Rough figures, taken from calculations and perturbed at random

zinc blende ZnSe, Ru interstitial migration, charge state +2 by approximate r2SCAN (remark: The program warned of excitonic_instability at the lowest form or on the highest hop, so an electronic state may not be the lowest; At the highest saddle the closed shell isn't the lowest electronic state; If the spin changes on the way, to 2 unpaired electrons, the barrier in r2SCAN in the smaller cell could be as low as 1.50 eV; If the spin changes on the way, to 4 unpaired electrons, the barrier in r2SCAN could be as low as 1.34 eV) -> 3D migration barrier 2.68 eV
bixbyite scandium oxide, C interstitial migration, charge state +4 by approximate r2SCAN -> 3D migration barrier 1.98 eV
diamond-cubic germanium, N interstitial migration, charge state -1 by approximate r2SCAN (remark: At the lowest form or the saddle a carrier is only weakly bound, and spreads over much of the supercell) -> 3D migration barrier 0.48 eV
ZrO2 in P21/c, Hf migration by the interstitial mechanism, monoclinic, charge +2 by approximate r2SCAN -> migration barrier along [1 0 0] 2.26 eV
ZnTe in F-43m, P migration by the interstitial mechanism, zinc-blende, charge +1 by approximate r2SCAN -> 3D migration barrier 0.87 eV
hexagonal boron nitride, vacancy-assisted diffusion of substitutional O on N sites, charge state +2 by approximate HSE06 (remark: The guest and the vacancy have formal charges of one sign, so they may repel, and be kept together only by the definition; At the highest saddle the closed shell isn't the lowest electronic state) -> migration energy in the (0 0 1) plane 6.37 eV
wurtzite aluminum nitride, vacancy-assisted diffusion of substitutional Y on Al sites, charge state -3 by approximate r2SCAN -> migration energy in the (0 0 1) plane 2.58 eV
rutile germanium dioxide, vacancy-assisted diffusion of substitutional Sc on Ge sites, charge state -5 by approximate r2SCAN (remark: The guest and the vacancy have formal charges of one sign, so they may repel, and be kept together only by the definition) -> migration barrier along [0 0 1] 2.79 eV